Estimated by a model fitted to DFT

1. Hf0.5Zr0.5O2 in hafnia's polar orthorhombic form, with Hf and Zr in alternate (001) planes, one Ta atom in place of a host Hf atom adjacent to W at a site normally held by Zr: estimated HSE06 (remark: shallow levels aren't counted) +1/0 level relative to the VBM 4.55 eV
2. monoclinic HfO2, nearest-neighbour pair of one Na atom in an interstitial position and the W_Hf substitutional defect: surrogate HSE06 (remark: shallow levels aren't counted) thermodynamic 0/-2 level above the valence band 5.18 eV